Estimated by a model fitted to DFT

P63/mmc Ti2AlC(0001) on R-3m RbTmS2(0001) by ML-r²SCAN+rVV10 (remark: this method failed a lab check: work of separation) => work of separation 0.35 J/m²
WSi₂(101)/ZrN(100) interface by ML-r²SCAN+rVV10 => work of separation 2.41 J/m²
AuZn(100)/ZnP₂(001) interface by ML-r²SCAN+rVV10 (remark: this method failed a lab check: work of separation) => work of separation 1.31 J/m²
Cu(110)/WSi₂(101) interface by ML-r²SCAN+rVV10 => work of separation 3.21 J/m²
CuCl(110)/Na₂Se(110) interface by ML-r²SCAN+rVV10 => work of separation 0.63 J/m²
SrNb₂O₆(010)/Cu₃VS₄(110) interface by ML-r²SCAN+rVV10 => work of separation 0.62 J/m²
Ir(001) on a LaScO₃(100) (orthorhombic perovskite structure) substrate by ML-r²SCAN+rVV10 (remark: this method failed a lab check: a work of adhesion's change between two substrates) => work of separation 2.09 J/m²
Pm-3m SrTl(110) on R-3m NaHF2(01-12) by ML-r²SCAN+rVV10 (remark: this method failed a lab check: work of separation) => work of separation 0.53 J/m²
Ce(001) on B-ended NbB2(0001) (aluminium diboride structure) by ML-r²SCAN+rVV10 (remark: this method has passed no lab check, and failed one on pairs that react) => work of separation 4.51 J/m²
P63/mmc BaNiO3(10-10) on R-3m RbTmS2(10-14) by ML-r²SCAN+rVV10 => work of separation 0.58 J/m²
Pnma GdScO3(100) on Cc Cu2GeSe3(010) by ML-r²SCAN+rVV10 => work of separation 1.11 J/m²
HoMg(100)/TiAl₃(101) interface by ML-r²SCAN+rVV10 => work of separation 2.84 J/m²